Machine-learning estimates, not calculations

wurtzite AlN, Ag_Al substitutional defect and the N_i defect side by side by ML-estimated HSE06 -> complex binding energy, Ag_Al(-2) + N_i(-3) → Ag_Al–N_i(-5) -1.98 eV
rutile TiO2, F replacing an O atom next to interstitial Cr by surrogate HSE06 -> energy lowering upon pairing, F_O(+1) + Cr_i(0) → F_O–Cr_i(+1) 0.15 eV